Surrogate-model predictions

With ML-predicted DFT-HSE06, we obtain for Cl on C's site next to interstitial Li in 4H-SiC (space group P63mc) an association energy (isolated defects minus complex) for Cl_{C}^+3 + Li_{i}^+1 -> (Cl_{C}-Li_{i})^+4 of -1.07 eV.

Calculations on F on O's site next to Re on Hf's site in HfO2 (space group Pca21) with ML-estimated DFT-HSE06 (remark: shallow levels aren't counted) yield a (+1/0) donor level above the valence band of 4.39 eV.